formula  space group  system  functional  remark  result
In0.375Ga0.625P0.25Sb0.75/Al0.1875Ga0.8125Sb on InP(001)  -  -  ML-HSE06+SOC  this method failed a lab check  valence band discontinuity ΔE_v (positive if higher in In0.375Ga0.625P0.25Sb0.75) -0.06 eV
Er on ZnTe(001)  -  -  ML-r2SCAN  -  interfacial energy -1.86 J m⁻²
Ca4MnOS4  Cm  -  ML-r2SCAN  -  conduction-band effective mass 1.16 mₑ
1L GeS supported on 1T-TaSe2  -  -  ML-r2SCAN+rVV10  -  unrelaxed work of adhesion 0.32 J m⁻²
Pb4Lu2O7  P21  -  ML-r2SCAN and HSE06  -  static dielectric constant κ 14.8
SrZnTe2  P-4m2  point defect Te_i, growth conditions most conducive to defect formation  ML-r2SCAN+rVV10 with HSE06 band edges  further charges may be stable  midgap formation energy 0.90 eV
Cr2AsSe  P-6m2  -  ML-r2SCAN+rVV10  -  plasma energy 2.80 eV
Be3PtC4O12  C2/m  at T = 300 K  ML-r2SCAN  -  κ_L (isotopically pure) 12.3 W/m-K
crystalline V3WN4/amorphous HfO2 interface  -  -  ML-r2SCAN  a learned potential made the glass; this method failed a lab check  effective workfunction Φ_eff 3.94 eV
La6RuCl11  C2/m  -  ML-r2SCAN+rVV10  -  conduction-band effective mass 6.3 mₑ
Fr3B9O2  Pnnm  -  ML-r2SCAN  without LO-TO splitting  highest phonon wavenumber at q = 0 (without LO–TO splitting) 1442 1/cm
Ni(001) deposited on ilmenite-structured ZnTiO3(10−14)  -  -  ML-r2SCAN+rVV10  this method failed a lab check  interface separation energy 1.70 J m⁻²
fcc Ga  -  isolated Cr impurity  ML-r2SCAN  -  E_sol relative to the pure solute element 0.07 eV
53.2SnO2-24.1La2O3-20.3HfO2-2.5In2O3 glass (mol%)  -  -  ML-r2SCAN+rVV10  a learned potential made the glass  ΔE_form -2.84 eV atom⁻¹
Fe6SiO8(10-10)  P63mc  from the bulk band edges  ML-r2SCAN  -  E_vac − E_VBM 4.46 eV
BeIn2GeN4(1 0 0)  I-4  -  ML-r2SCAN  -  E_vac − E_VBM 5.04 eV
Mg4Ge4Sb3As2P3  Pm  -  ML-r2SCAN  -  ε_∞ 10.6
Pr5Si2O8(SeO3)3F  P-1  S on F's site, in the growth that favours it most  ML-r2SCAN with HSE06 band edges  further charges may be stable  midgap formation energy 4.61 eV
GeBN3  P21/c  -  ML-HSE06  -  ε_∞ 4.01
Pd(111) deposited on GeO2(101) (rutile type)  -  -  ML-r2SCAN+rVV10 with HSE06 band edges  -  n-type barrier height 1.00 eV
Cs2Ni2PuS4  C2/m  -  ML-r2SCAN  -  modulus of rigidity 22.1 GPa
Sr2Sn7RuPt4  P222  -  ML-r2SCAN  -  predicted energy gap 0.00 eV
Zn(0001) deposited on HfO2(001) (baddeleyite type)  -  -  ML-r2SCAN+rVV10 with HSE06 band edges  -  n-type barrier height 1.33 eV
Ge20Ga14As29S37 glass  -  -  ML-r2SCAN  a learned potential made the glass  zero-frequency dielectric constant 14.6